These calculated values have been blurred a little, so none is exact.

With exchange and correlation described by approximate r2SCAN meta-GGA, the binding energy of the complex for (Ca_{Zr}–Ga_{Zr})³⁻ from Ca_{Zr}²⁻ + Ga_{Zr}¹⁻ (positive = bound) for a Ca atom occupying a Zr lattice site neighboring a Ga atom occupying a Zr lattice site in monoclinic zirconium dioxide is -0.49 eV.
When Zn replacing Ge or Si at the interface between Ge and the Si(001) substrate (0.84×10¹⁴ cm⁻²) is treated with approximate r2SCAN meta-GGA, the solute segregation energy ΔE_seg referenced to a bulk-like site in Si is -0.9 eV.
The approximate r2SCAN (VASP, unrelaxed) data give the change in electron Schottky barrier height for the Ga_Si defect coordinated to 2 Ge and 2 Si at site 1 in plane 4 of Si₀.₅Ge₀.₅/a-Ti₀.₃₃(Si,Ge)0.67 junction sample 3 as about 0.91 eV.
Approximate r2SCAN meta-GGA predicts the E_mig along [0 0 1] for migration of the C interstitial in zircon-type hafnium orthosilicate (q=+4) to be 1.95 eV.
Result for a F atom occupying an O lattice site neighboring a P atom occupying a Si lattice site in zircon (ZrSiO₄) (remark: the host may rearrange around F_O(-1)), approximate r2SCAN meta-GGA level, binding energy of the complex for (F_{O}–P_{Si})⁰ from F_{O}¹⁻ + P_{Si}¹⁺ (positive = bound): 2.1 eV.
We consider 1L-GaS/1L-WSSe, for which the approximate r2SCAN+rVV10 with HSE06 band edges CBM of GaS relative to WSSe is -0.5 eV.
The approximate r2SCAN+rVV10 with HSE06 band edges data give the VBM of WS₂ relative to PtSe₂ for 1L-PtSe₂/1L-WS₂ (remark: this method failed a lab check: barrier for holes) as about 0.49 eV.
If you need the binding energy of the complex for (Li_{Zn}–V_{O})¹⁺ from Li_{Zn}¹⁻ + V_{O}²⁺ (positive = bound) for a Li atom occupying a Zn lattice site neighboring the O vacancy in IGZO (InGaZnO₄) (P2/m, compositionally ordered alloy), approximate HSE06 hybrid DFT gives about 0.9 eV.
With approximate HSE06 hybrid DFT, the binding energy of the complex for neutral defects (positive = bound) for Ge on Si's site next to interstitial Cu in alpha-quartz SiO2 (P3221) is about 1.58 eV.
For the hole injection barrier of the trigonal ZrTe₂(0001)/hexagonal MoS₂(0001) interface (remark: this method failed a lab check: a barrier's change between two metals on one substrate), approximate r2SCAN+rVV10 with HSE06 band edges yields about 0.24 eV.
The approximate HSE06 hybrid DFT data give the binding energy of the complex for neutral defects (positive = bound) for a N atom occupying an O lattice site neighboring the In vacancy in IGZO (InGaZnO₄) (P2/m, compositionally ordered alloy) (remark: the host may rearrange around v_In(0)) as about 3.56 eV.
Within approximate r2SCAN meta-GGA, the E_seg (relative to bulk In₀.₂₅Ga₀.₇₅N) for interfacial B occupying Ga or In lattice sites in the In₀.₂₅Ga₀.₇₅N/GaN(0001) heterostructure (2.85×10¹⁴ cm⁻²) comes to about -0.07 eV.
The binding energy of the complex for neutral defects (positive = bound) obtained with approximate HSE06 hybrid DFT for a B atom occupying a Si lattice site neighboring a C interstitial in 4H-silicon carbide (P6₃mc) is about 4.0 eV.
When Si on Zn's site next to Si on Zn's site in wurtzite ZnO (P63mc) (remark: Si_Zn–Si_Zn(+4) may not be converged) is treated with approximate HSE06 hybrid DFT, the binding energy of the complex for n-type limit, E_F = E_c (positive = bound) is about -1.73 eV.
Property: E(Si site, 2nd Si₀.₂₅Ge₀.₇₅ atomic layer) − E(main interface site); system: C_Ge or C_Si at the Ge/Si₀.₂₅Ge₀.₇₅(001) heterointerface (1.59×10¹⁴ cm⁻²) (remark: the alloy is an ordered stand-in); approximate HSE06 hybrid DFT value: 0.04 eV.
Approximate r2SCAN+rVV10 with HSE06 band edges VBM of CaTe relative to As₂Se₃ for the cubic CaTe(100)/monoclinic As₂Se₃(010) heterojunction: about 0.00 eV.
The table lists the approximate r2SCAN meta-GGA solute segregation energy ΔE_seg referenced to a bulk-like site in Si for an interstitial H atom at the Si₀.₇₅Ge₀.₂₅-on-Si(001) interface (0.84×10¹⁴ cm⁻²) (remark: the alloy is an ordered stand-in) as about -0.1 eV.
